{"compound": "AgZnGaTe3", "space_group": "Cm", "system": "Ag vacancy (V(Ag)) diffusion, ion charge: 1, path: the easiest", "method": "ML-r2SCAN+rVV10 on a learned potential's paths", "migration energy ΔEm [eV]": 0.73}
{"compound": "dicalcium cuprate", "space_group": "Immm", "system": "Ca vacancy (V(Ca)) diffusion, ion charge: 2, path: the easiest", "method": "ML-HSE06 on a learned potential's paths", "migration energy ΔEm [eV]": 1.12}
{"compound": "Ag2ZnSiTe4", "space_group": "I-42m", "system": "interstitial Ag (Ag(i)) diffusion, ion charge: 1, path: the easiest", "method": "ML-r2SCAN+rVV10 on a learned potential's paths", "migration energy ΔEm [eV]": 0.18}
{"compound": "Sc2AgAl9", "space_group": "P4/mmm", "system": "Ag vacancy (V(Ag)) diffusion, path: the easiest", "method": "ML-r2SCAN on a learned potential's paths", "migration energy ΔEm [eV]": 1.77}